Estimates, from a fitted model

# ML-estimated atomic volume [Å³]
Y2Ti3Ge4 (yttrium titanium germanide) (P41212, No. 92) = 18.73
Mn3Ge2Te6 = 27.6
K4Au6Se5 (potassium gold selenide) = 28.1
GaVNa3CO7 = 12.25
TlCoTeN3F = 18.45
Sc3Cu2B3 = 13.00
Na3SiS3 = 21.9
AgBaErSe3 (silver barium erbium selenide) = 26.4
ClGe3K4O12Sc3 = 16.36
Na5Pt4F21 (sodium platinum fluoride) = 13.68
Sr2Ni2Sb2O = 21.9
NbH20C6O4 = 8.87
PH7C2S2 = 12.35
SrEr2CuS5 (strontium erbium copper sulfide) (Pnma, No. 62) = 21.8
I7H4Br4FGaO = 29.1
NaNiTa3O9 (sodium nickel tantalum oxide) (Pcca, No. 54) = 11.37